Surrogate-model predictions for materials that may not exist:

When the (001) face of Ni2Ga [Immm] is calculated with ML-BEEF-vdW, on RPBE's structures, the adsorption energy ΔE_H calculated with the BEEF-vdW functional is -0.32 eV.